Estimates for ideal, clean interfaces

{"compound": "Fm-3m Rb2SnCl6(110) on P-4m2 AlInP2(100) [zincblende (110)]", "method": "ML-estimated r2SCAN+rVV10", "work of separation (WoS) [J/m2]": 0.36}
{"compound": "TiGa3 (001) covered by Hf (10-10)", "method": "ML-estimated r2SCAN+rVV10", "work of separation (WoS) [J/m2]": 3.7}
{"compound": "SrCuAs (10-10) covered by Mo3B2 (110)", "method": "ML-estimated r2SCAN+rVV10", "remark": "this method failed a lab check: work of separation", "work of separation (WoS) [J/m2]": 2.32}
{"compound": "Nb6C5 (110) covered by AlB2-type YSi2 (10-11)", "method": "ML-estimated r2SCAN+rVV10", "work of separation (WoS) [J/m2]": 2.57}
{"compound": "SrZn2P2 (0001) covered by Al (110)", "method": "ML-estimated r2SCAN+rVV10", "remark": "this method failed a lab check: work of separation", "work of separation (WoS) [J/m2]": 0.97}
{"compound": "YCu5 (10-10) covered by RuAl (100)", "method": "ML-estimated r2SCAN+rVV10", "work of separation (WoS) [J/m2]": 4.11}
{"compound": "TiO2 (101) [I41/amd] covered by MoGe2 (101)", "method": "ML-estimated r2SCAN+rVV10", "remark": "this method failed a lab check: work of separation", "work of separation (WoS) [J/m2]": 0.93}
{"compound": "AlNbO4 (110) covered by Ag2F (01-11)", "method": "ML-estimated r2SCAN+rVV10", "remark": "this method failed a lab check: work of separation", "work of separation (WoS) [J/m2]": 1.25}